Surrogate-model predictions

We ran ML-HSE06 on the Ni_Hf-Sn_Hf pair in m-HfO2 (remark: shallow levels aren't counted) and found that its energy of the +1/0 transition below the conduction band bottom is 5.09 eV.
We ran ML-HSE06 on Ti on Si's site next to interstitial vanadium (V, which isn't a vacancy) in 4H-SiC (P63mc) (remark: shallow levels aren't counted) and found that its Ec − ε(−1/0) is 0.46 eV.
We ran ML-estimated HSE06 on the zirconium vacancy next to an iron atom at an interstitial site in ZrSiO4 (I41/amd) (remark: shallow levels aren't counted) and found that its depth of the -2/-3 level below the CBM is 2.51 eV.
When a nearest-neighbor pair of substitutional tungsten on the gallium sublattice and substitutional hafnium on the gallium sublattice in hexagonal GaN is calculated with estimated HSE06 (remark: shallow levels aren't counted), the +4/+3 level below the conduction band minimum is 2.49 eV.
We ran estimated HSE06 on Be on B's site next to W on B's site in cubic BN (remark: shallow levels aren't counted) and found that its E_C − ε(+2/+1) is 3.6 eV.
When the B_Zr-Cl_i pair in monoclinic ZrO2 is calculated with ML-estimated HSE06 (remark: shallow levels aren't counted), the distance of the +2/+1 level below the conduction band is 4.45 eV.
When Cl on the O sublattice and O occupying one Al site on neighbouring sites in α-Al2O3 is calculated with estimated HSE06 (remark: shallow levels aren't counted), the energy of the -1/-2 transition below the conduction band bottom is 3.28 eV.
When O on Sb's site next to a vacancy of Ga in zinc-blende GaSb is calculated with ML-HSE06 (remark: shallow levels aren't counted), the energy of the -1/-2 transition below the conduction band bottom is 0.54 eV.
When interstitial Mn next to a N_i interstitial in silicon is calculated with surrogate HSE06 (remark: shallow levels aren't counted), the distance of the +1/0 level below the conduction band is 0.54 eV.
We ran ML-estimated HSE06 on substitutional Sr on the Ce site as a nearest neighbour of a single Ca atom replacing Ce in fluorite CeO2 (remark: shallow levels aren't counted) and found that its transition level below conduction band (-1/-2) is 2.45 eV.
We ran ML-predicted HSE06 on Te in place of one O atom paired with a F interstitial in Si2N2O (Cmc21) (remark: shallow levels aren't counted) and found that its energy of the -1/-3 transition below the conduction band bottom is 0.46 eV.